The following values are all machine-learning estimates of the named functional's results, rather than calculations or measurements. Some random noise has been added.

Result for a complex of one vacancy and one S and one Se on adjoining lattice sites in germanium, ML-predicted HSE06 level, vacancy-dopant cluster binding energy (amount by which the neutral cluster lies below all its isolated neutral parts): 4.4 eV.
If you need the dopant segregation energy for Bi substituting for Si at the buried interface of YGa2-covered SiGe(001) (remark: an idealized interface), ML-predicted r2SCAN gives -0.55 eV.
According to ML-predicted HSE06, the neutral complex binding energy for substitutional Li and an extra Mn atom between lattice sites in adjacent positions in the Ge (Fd-3m) lattice equals 3.0 eV.
The segregation energy obtained with ML-predicted r2SCAN for Be on the Si sublattice at the interface of PdCu3 (relaxed from COD 5910109) on SiGe(110) (remark: an idealized interface) is -1.4 eV.
The ML-predicted r2SCAN+rVV10 impurity-modified work of separation for the interface between Pd(001) and B-ended Mo2B(001) (CuAl2 structure) containing Si at a dose of 1.3e15 cm^-2 (remark: this method has passed no lab check, and failed one on pairs that react) is 3.7 J/m².
Applied to BeO with O at an interstitial site sitting right next to one Te atom in place of a host O atom, ML-predicted HSE06 gives the binding energy (separated minus paired, all defects neutral) as about 1.1 eV.
For the nearest-neighbour configuration of the Ta_i defect and Pt at a site normally held by Si in SiC (P63mc), ML-predicted HSE06 gives the neutral-pair binding energy (positive when the pair is more stable than its separate neutral parts) as about 4.8 eV.
At the ML-predicted r2SCAN level, the interfacial dopant segregation energy for one Pd atom in an interstitial position where Ni2Ga3 meets Si(001) (remark: an idealized interface) is about -1.9 eV.
Within ML-predicted r2SCAN, the minimum segregation energy (interface minus semiconductor interior, at the most favourable site) for B occupying one Si site at the junction of Mo8P5 and Si(111) (remark: an idealized interface) comes to -0.2 eV.
The ML-predicted HSE06 prediction for the pairwise binding energy of AlN with the Ag interstitial sitting right next to a vacancy left by a missing Al atom (remark: all defects neutral) is about 8.8 eV.
Our ML-predicted HSE06 estimate of the neutral-pair binding energy (positive when the pair is more stable than its separate neutral parts) for the nearest-neighbour pair of the Cl_N substitutional defect and substitutional Sc on the Al site in AlN (P63mc) is 1.0 eV.
